amorphous SiO2/HfO2 with an oxide layer of 50% W and 50% Zr; ML-r2SCAN (remark: a learned potential made the glass; this method failed a lab check; the HfO2 is largely crystalline); gate threshold voltage shift -0.150 V
(Eu,Li)O$_x$-inserted amorphous SiO$_2$/HfO$_2$ at a cation dose of 3.6×10¹⁴ cm⁻² (50% Eu, 50% Li); ML-r2SCAN (remark: a learned potential made the glass; this method failed a lab check; the HfO2 is largely crystalline); gate threshold voltage shift -0.695 V
amorphous SiO$_2$/HfO$_2$ interface modified by an oxide layer of 75 at.% P and 25 at.% Pr on a cation basis; ML-r2SCAN (remark: a learned potential made the glass; this method failed a lab check; the HfO2 is largely crystalline); gate threshold voltage shift -0.513 V
amorphous SiO$_2$/HfO$_2$ interface modified by an oxide layer of 75 at.% Pm and 25 at.% Pr on a cation basis; ML-r2SCAN (remark: a learned potential made the glass; this method failed a lab check; the HfO2 is largely crystalline); gate threshold voltage shift -0.570 V
amorphous SiO$_2$/HfO$_2$ interface modified by an oxide layer of 75 at.% B and 25 at.% Ge on a cation basis; ML-r2SCAN (remark: a learned potential made the glass; this method failed a lab check; the HfO2 is largely crystalline); gate threshold voltage shift -0.151 V
amorphous SiO$_2$/HfO$_2$ interface modified by an oxide layer of 75 at.% Ca and 25 at.% Sn on a cation basis; ML-r2SCAN (remark: a learned potential made the glass; this method failed a lab check; the HfO2 is largely crystalline); gate threshold voltage shift -0.691 V
(Ac,Sc)O$_x$-inserted amorphous SiO$_2$/HfO$_2$ at a cation dose of 10.9×10¹⁴ cm⁻² (50% Ac, 50% Sc); ML-r2SCAN (remark: a learned potential made the glass; this method failed a lab check; the HfO2 is largely crystalline); gate threshold voltage shift -0.413 V
amorphous SiO$_2$/HfO$_2$ interface modified by an oxide layer of 75 at.% Dy and 25 at.% Tl on a cation basis; ML-r2SCAN (remark: a learned potential made the glass; this method failed a lab check; the HfO2 is largely crystalline); gate threshold voltage shift -0.589 V